These calculated values have been blurred a little, so none is exact

monoclinic HfO2, nearest-neighbor pair of a N_i interstitial and Ti substituting for Hf by approximate HSE06 (remark: Ti_Hf–N_i can rearrange into a lower defect; N_i can rearrange into a lower defect) => defect-pair binding energy for Ti_Hf(0) + N_i(+2) → Ti_Hf–N_i(+2) 0.75 eV
α-Al2O3, complex of a N_O substitution and substitutional zinc on the aluminum sublattice by approximate HSE06 (remark: the host may rearrange around N_O–Zn_Al(+3)) => charge-conserving binding energy for N_O(+3) + Zn_Al(0) → N_O–Zn_Al(+3) 2.11 eV
wurtzite GaN, nearest-neighbor pair of Mn substituting for Ga and Be substituting for Ga by approximate HSE06 => neutral complex dissociation energy 1.25 eV
hafnon, HfSiO4, complex of a vacant oxygen site and a V_Si vacancy by approximate HSE06 (remark: the host may rearrange around v_O–v_Si(-4); v_O–v_Si(-4) may not be converged; v_O–v_Si can rearrange into a lower defect; v_Si(-4) may not be converged; v_Si can rearrange into a lower defect) => fixed-charge binding energy (q = -4) -0.29 eV
4H-SiC, As_Si substitutional defect in the first coordination shell of a single As atom replacing Si by approximate HSE06 => binding energy for As_Si(+1) + As_Si(+1) → As_Si–As_Si(+2) -0.51 eV